Surrogate-model predictions

| compound | space group | system | theory | binding energy Eb for (Si_Hf–W_Hf)^{0} formed from Si_Hf^{0} + W_Hf^{0} (isolated defects minus complex) [eV] |
|---|---|---|---|---|
| HfO2 | #29 | W_Hf-Si_Hf associate | surrogate HSE06 | 0.14 |